Estimates, from a fitted model

Columns: ML-estimated room-temperature thermal conductivity [W/(m K)]; ML-estimated hardness [HV]; ML-estimated enthalpy of formation from the elements [eV/atom]; ML-estimated polycrystalline shear modulus [GPa]
Bi2CoBa is 3.3 180 -0.44 22.7
Cd0.04Sr0.96O is 4.8 444 -3.00 56
SnHfSe4 is 2.2 171 -0.94 20.5
B12S0.96O0.04 is 38 3518 -0.25 177
Mo0.39W0.61S2 [R3m, No. 160] is 72 659 -0.94 40.9
Al3Ce2In5O15 is 4.1 984 -2.75 72
Er0.2Cr0.8GeTe3 is 1.2 206 -0.38 18.1
CsNi0.95Mg0.05F3 is 1.8 231 -2.62 20.2
CdH2 is 3.7 136 0.17 14.5
Ca6Sn3Bi2O15 is 1.7 676 -2.47 61
Sr0.5Ga0.001F2.5 is 1.3 116 -2.08 10.4
SnNi10As3 is 12 479 -0.30 57
SnHgK2Te4 is 0.53 82 -0.63 9.1
VSbRh is 5.5 456 -0.40 50.1
NbCoGe is 7.4 954 -0.50 106
Ho2Zr2S7 is 1.1 419 -2.05 40.9